Compound, Functional, Remark, Density [g/cm³]
amorphous Ta₀.₅₄Ni₀.₂₅Mo₀.₂₁ alloy, ML-r²SCAN, a learned potential made the glass, 13.94
a-Te₀.₇₈Ge₀.₁₂Se₀.₁, ML-r²SCAN+rVV10, a learned potential made the glass, 5.43
a-Zn₀.₆₁Si₀.₂₉W₀.₁Ox, ML-r²SCAN+rVV10, a learned potential made the glass, 4.74
amorphous Zn31In28Sn27Ga14 oxide, ML-r²SCAN+rVV10, a learned potential made the glass, 6.29
amorphous Fe₀.₈₄B₀.₁₄Zr₀.₀₂ alloy, ML-r²SCAN, a learned potential made the glass, 7.43
a-Zr₀.₄Hf₀.₂₇Ti₀.₂₅Lu₀.₀₈Ox, ML-r²SCAN+rVV10, a learned potential made the glass, 6.55
amorphous Co78B13Ni9, ML-r²SCAN, a learned potential made the glass, 8.59
amorphous P35Si29Al21Mg15 oxide, ML-r²SCAN+rVV10, a learned potential made the glass, 2.50
amorphous Fe₀.₄₃B₀.₃₁Co₀.₂Zr₀.₀₆ alloy, ML-r²SCAN, a learned potential made the glass, 7.29
a-Se₀.₅₃Ge₀.₃₄Zn₀.₁₃, ML-r²SCAN+rVV10, a learned potential made the glass, 4.71
a-P₀.₄₅Na₀.₄₂Al₀.₁₃Ox, ML-r²SCAN+rVV10, a learned potential made the glass, 2.55
a-Zr₀.₃₉Pb₀.₃₈Ta₀.₂₃Ox, ML-r²SCAN+rVV10, a learned potential made the glass, 7.15
a-Si₀.₈₂Zr₀.₁₂B₀.₀₆Ox, ML-r²SCAN+rVV10, a learned potential made the glass, 2.50
a-Ge₀.₈₅B₀.₁Si₀.₀₅, ML-r²SCAN, a learned potential made the glass, 5.20
a-Si₀.₄₃Te₀.₃₆Sb₀.₁₁Se₀.₁, ML-r²SCAN+rVV10, a learned potential made the glass, 4.24
a-Si₀.₆₉La₀.₂₆Ge₀.₀₅Ox, ML-r²SCAN+rVV10, a learned potential made the glass, 3.58
amorphous Si31Ge31Ti24Ta14 oxide, ML-r²SCAN+rVV10, a learned potential made the glass, 3.76
a-Ga₀.₆₂Ta₀.₃₈Ox, ML-r²SCAN+rVV10, a learned potential made the glass, 6.27
amorphous silicon-selenium (60 at.% Si and 40 at.% Se), ML-r²SCAN+rVV10, a learned potential made the glass, 3.16
"amorphous indium tin gallium oxide (Sn/(In+Sn+Ga) = 0.39, Ga/(In+Sn+Ga) = 0.09)", ML-r²SCAN+rVV10, a learned potential made the glass, 6.66
a-Zn₀.₈₁Sn₀.₁₂Ga₀.₀₇Ox, ML-r²SCAN+rVV10, a learned potential made the glass, 5.75
amorphous Ti62Co19P19, ML-r²SCAN, a learned potential made the glass, 5.36
amorphous Sn71Zr18Si11 oxide, ML-r²SCAN+rVV10, a learned potential made the glass, 5.90
a-Ge₀.₃₄In₀.₂₃Se₀.₂₃Sb₀.₂, ML-r²SCAN+rVV10, a learned potential made the glass, 5.71
a-La₀.₄₂Mg₀.₂₈Al₀.₁₈Zr₀.₁₂Ox, ML-r²SCAN+rVV10, a learned potential made the glass, 5.05
amorphous Sn78Hf12Sb10 oxide, ML-r²SCAN+rVV10, a learned potential made the glass, 6.84
amorphous Sn51Ni36Y13 oxide, ML-r²SCAN+rVV10, a learned potential made the glass, 6.22
amorphous Zr48Ta41Al11 oxide, ML-r²SCAN+rVV10, a learned potential made the glass, 6.42
amorphous Co₀.₆₅P₀.₁₅Hf₀.₁Fe₀.₁ alloy, ML-r²SCAN, a learned potential made the glass, 9.25
a-Sn₀.₃₅Sb₀.₃₃Se₀.₂₂Te₀.₁, ML-r²SCAN+rVV10, a learned potential made the glass, 5.90
amorphous Cr₀.₇Zr₀.₂₁Mg₀.₀₉ alloy, ML-r²SCAN, a learned potential made the glass, 5.90
amorphous Si55Al26Ca12Ti7 oxide, ML-r²SCAN+rVV10, a learned potential made the glass, 2.60